1. CaMgRu2Sn2 (space group P-3m1): ML-r2SCAN meta-GGA C44 37.7 GPa
2. SrCo2TiO6 (space group R3): ML-r²SCAN+U Poisson's ratio 0.289